Estimates, from a fitted model

Meanwhile, the ML-estimated highest phonon frequency of SrGd2CuSe5 is 222 cm-1.

GaHSe2's room-temperature ML-estimated shear modulus μ is 16.8 GPa.

In contrast, Sb0.67Bi0.33OI has an ML-estimated thermal conductivity of 0.97 W/m·K.

The ML-estimated fundamental band gap of Cs0.85Zr0.15SmCuTe3, for what it's worth, is 0.86 electron-volts.